Surrogate-model predictions for materials that may not exist (not first-principles results).

[ML-r2SCANh] Ag23CuP8O32 (I-4): estimated band-gap energy = 0.8 eV
[ML-r2SCAN+rVV10] Ni2CoTl8Se3S4 (R-3m): estimated band-gap energy = 0.0 eV
[ML-r2SCAN] Ni6Mn9Te5O10 (P-1): estimated band-gap energy = 0.0 eV
[ML-r2SCAN+rVV10] Pa5Rb4H3I13Cl5 (Pnma): estimated band-gap energy = 0.6 eV
[ML-r2SCAN+U] AlMnSr2O6 (Fm-3m): estimated band-gap energy = 0.0 eV
[ML-r2SCAN] RhPd4Mn (P2/m): estimated band-gap energy = 0.0 eV
[ML-r2SCAN] RhHoLaGe2 (I-4m2) (remark: 4f levels left out): estimated band-gap energy = 0.0 eV
[ML-r2SCAN+rVV10] ordered TlI0.8Cl0.2 (Immm): estimated band-gap energy = 2.3 eV